Surrogate-model predictions

Q: What does ML-estimated HSE06 give for hafnium in place of one gallium atom paired with a nitrogen vacancy in hexagonal GaN (remark: shallow levels aren't counted)?
A: The transition level for +1/0 relative to the VBM is 2.41 eV.

Task: estimate the ML-predicted HSE06 result for a single Zr atom replacing Sn and the Al_Sn substitutional defect side by side in litharge-type SnO (remark: shallow levels aren't counted).
Answer: ε(0/-1) − E_V 0.3 eV

Q: What does surrogate HSE06 give for the first-neighbour pair formed by F at an interstitial site and one Sr atom in place of a host Si atom in alpha-quartz SiO2?
A: The binding energy of the +1 complex is 2.72 eV.

Q: What does ML-r2SCAN give for vacancy-mediated Re diffusion in GaAs in F-43m (zinc-blende, on Ga's site, paired with a vacancy of Ga, charge +1)?
A: The migration barrier is 2.44 eV.

Q: What does ML-HSE06 give for Cu replacing a Hf atom paired with Zn substituting for Zr in HfZrO4 in Pc (an ordered alloy)?
A: The binding energy (positive if they attract) (between neutral defects) is 1.11 eV.

Task: estimate the ML-estimated HSE06 result for the In_Ge-Y_Ge complex in α-quartz GeO2 in P3121 (remark: shallow levels aren't counted).
Answer: thermodynamic 0/-1 level above the valence band 1.88 eV

Task: estimate the estimated HSE06 result for the Ge_Hf-Na_Si pair in hafnon, HfSiO4.
Answer: binding energy of the neutral pair 1.42 eV

Task: estimate the ML-predicted HSE06 result for Sc occupying one Al site directly beside the Li_i defect in θ-Al2O3 in C2/m.
Answer: binding energy associated with Sc_Al(0) + Li_i(-1) → Sc_Al–Li_i(-1) 0.82 eV

Task: estimate the surrogate HSE06 result for Se at an O site beside N at an O site in monoclinic HfO2 (remark: shallow levels aren't counted).
Answer: transition level above valence band (+1/-1) 2.69 eV

Task: estimate the surrogate HSE06 result for a nearest-neighbor pair of a F_i interstitial and a C interstitial in monoclinic ZrO2 (remark: shallow levels aren't counted).
Answer: transition level above valence band (0/-1) 3.32 eV

Task: estimate the ML-HSE06 result for the Se-on-O substitution with C occupying one O site as its nearest neighbour in rock-salt MgO.
Answer: binding energy of the +6 complex 1.22 eV

Q: What does surrogate HSE06 give for the nearest-neighbour configuration of the Sn-on-In substitution and F at an interstitial site in zinc-blende InP?
A: The equilibrium binding energy at the valence band's top is -0.24 eV.

Q: What does ML-predicted HSE06 give for the P_Si-Co_i pair in diamond cubic Si in Fd-3m?
A: The binding energy associated with P_Si(+1) + Co_i(0) + e⁻ → P_Si–Co_i(0) is 0.24 eV.

Task: estimate the ML-HSE06 result for a complex of Mg at a W site and interstitial Co in 2H-WSe2 in P63/mmc.
Answer: pair binding energy at total charge 0 0.88 eV

Q: What does ML-predicted r2SCAN give for Ga substituting Ag and migrating via a Ag vacancy in Ag (fcc)?
A: The diffusion barrier is 0.56 eV.

Q: What does ML-estimated HSE06 give for an empty In lattice site next to one Hf atom in place of a host Zn atom in crystalline InGaZnO4, with Ga and Zn ordered in rows?
A: The neutral complex dissociation energy is 4.88 eV.